Machine-learning estimates, not calculations

Task: estimate the ML-r2SCAN+rVV10 result for P-3m1 Ta2C(10-10) on top of P63/mmc Ti(10-10).
Answer: W_sep 6.65 J/m²

Q: What does ML-r2SCAN+rVV10 give for I4/mmm Sr2TiO4(001) on top of F-43m AlP(100)?
A: The W_sep is 1.75 J/m².

Q: What does ML-r2SCAN+rVV10 give for Nb(110) in contact with Si-terminated Ti3SiC2(0001) (remark: this method has passed no lab check, and failed one on pairs that react)?
A: The W_sep is 4.74 J/m².

Q: What does ML-r2SCAN+rVV10 give for Pbcn Mo2C(010) on top of Pnma GdAlO3(001) (remark: this method failed a lab check: work of separation)?
A: The W_sep is 2.45 J/m².

Task: estimate the ML-r2SCAN+rVV10 result for C2/m CoGe(001) on top of Fm-3m Pd(100).
Answer: W_sep 3.81 J/m²

Task: estimate the ML-r2SCAN+rVV10 result for P4/nmm PaAs2(001) on top of P42/mnm RuO2(110).
Answer: W_sep 2.73 J/m²

Q: What does ML-r2SCAN+rVV10 give for I4/mmm Gd2BiO2(103) on top of I4/m Hf5Te4(110)?
A: The W_sep is 1.13 J/m².

Q: What does ML-r2SCAN+rVV10 give for I4/mcm CuAl2(101) on P63/mmc AuSn(0001)?
A: The W_sep is 2.49 J/m².

Task: estimate the ML-r2SCAN+rVV10 result for Pm-3m NdZn(110) on P4/mmm NbIr(101).
Answer: W_sep 3.11 J/m²

Q: What does ML-r2SCAN+rVV10 give for Pm-3m Ba3SnO(100) on top of C2/m HgCdO2(11-1) (remark: this method failed a lab check: work of separation)?
A: The W_sep is 2.19 J/m².

Task: estimate the ML-r2SCAN+rVV10 result for Cmcm FeAl6(100) on P6/mmm ScB2(10-11).
Answer: W_sep 2.63 J/m²

Q: What does ML-r2SCAN+rVV10 give for Fm-3m HgF2(110) on top of P21/c Ag2SiS3(001)?
A: The W_sep is 0.49 J/m².

Task: estimate the ML-r2SCAN+rVV10 result for Cmcm LaRh(010) on top of Pm-3m CsBr(110) (remark: this method failed a lab check: work of separation).
Answer: W_sep 0.46 J/m²

Task: estimate the ML-r2SCAN+rVV10 result for Cmcm SnSe(010) on I-42m Cu2ZnGeSe4(001).
Answer: W_sep 0.49 J/m²

Q: What does ML-r2SCAN+rVV10 give for Pnma IrSi(011) on top of P-3m1 Tm2O2S(01-11) (remark: this method failed a lab check: work of separation)?
A: The W_sep is 1.54 J/m².

Task: estimate the ML-r2SCAN+rVV10 result for Fddd TiSi2(001) on top of Pm-3m TiTc(100).
Answer: W_sep 5.16 J/m²